Estimates, from a fitted model

# ML-estimated formation energy [eV/atom]
MgSiPd<sub>3</sub>Au<sub>3</sub> | -0.45
SiCu | -0.04
Cr<sub>4</sub>O<sub>10</sub>Y<sub>2</sub>Zn | -2.82
Ni<sub>5</sub>As<sub>3</sub> | -0.32
CsTaO<sub>3</sub> | -2.87
CoI<sub>3</sub> | -0.26
Pr<sub>2</sub>O<sub>2</sub>Ge<sub>2</sub> | -2.33
RuBr<sub>4</sub> [Fdd2] | -0.40
BaK2O4 | -1.69
Na3Mg2 | 0.02
Y<sub>2</sub>Se<sub>3</sub> | -2.14
NiCl | -0.67
HgBiSe2H | -0.17
V2Pd | -0.15
Ca<sub>2</sub>MnO<sub>3</sub> | -2.87
LuBr<sub>3</sub> | -2.12